Surrogate-model predictions

## ZrSiO4 (I41/amd), C on Zr's site next to N on O's site
ML-predicted DFT-HSE06 results
remark: shallow levels aren't counted
transition level ε(−1/0) measured from the VBM: 2.3 eV

## bixbyite In2O3, Ta diffusing interstitially, charge state +3
ML-DFT-HSE06 results
migration barrier: 1.77 eV

## wurtzite OZn, (Hf_Zn + Vac_O) complex
surrogate DFT-HSE06 results
Eb (Hf_Zn^{••} + Vac_O^{••} → (Hf_Zn–Vac_O)^{••••}, positive = bound): -1.88 eV

## wurtzite GaN (P63mc), Ba on Ga's site next to Cd on Ga's site
ML-predicted DFT-HSE06 results
Eb (Ba_Ga^{•} + Cd_Ga′ → (Ba_Ga–Cd_Ga)^{×}, positive = bound): 0.69 eV